monoclinic Sr2NiRh4As3 (P2/m) by ML-DFT (r2SCAN) => K_0 120 GPa
rhombohedral TiSO3 (R-3) by ML-hybrid DFT (HSE06) => ε_∞ 4.5
Na2PbTe4 (P21/m) by ML-DFT (r2SCAN) => electronic contribution to the dielectric constant from r2SCAN 13
Bi4As6PdRu9 (P4/mmm) by ML-r2SCAN+rVV10 => formation energy -0.1 eV atom⁻¹